MgInGaTe4 (magnesium indium gallium telluride) (space group I-4) by ML-r²SCAN and r²SCAN+rVV10 => static relative permittivity 10.5